Estimates, from a fitted model

For each compound: ML-estimated electrical resistivity [μΩ cm]; ML-estimated volume per atom V₀ [Å³ per atom]; ML-estimated melting point [K]; ML-estimated ΔH_f [eV atom⁻¹]; ML-estimated highest optical mode frequency [wavenumbers]
TlFeAsO is 746 18.46 1123 -0.72 521
SiAu is 21.6 17.62 958 -0.05 361
SrNi2Sb2 is 37.4 20.9 1431 -0.58 209
Fe0.15Ru0.85 is 15.7 13.41 2178 0.03 265
DyFe4Sb12 is 187 22.2 1185 -0.21 257
Mn3PbC is 196 13.54 1336 -0.04 602
SnIrN2 is 64 12.76 1566 0.13 705
Li2MnNb is 55 16.07 1017 0.08 394
K2CaAl4Ge4 is 185 23.8 1174 -0.38 349
ZrFe3Si is 135 13.42 1814 -0.47 404
CsSr2Pt2 is 37.0 34.6 1257 -0.57 149
Tb2NiCo4Ge2 is 77 15.29 1524 -0.55 293
SeTa is 145 18.90 2031 -0.67 230
Co3In7 is 42.8 18.96 963 -0.06 229
Mo1.66Ir1.34 is 31.7 14.75 2315 -0.25 258
Pb0.92Bi0.08 is 72 30.2 518 -0.03 85.8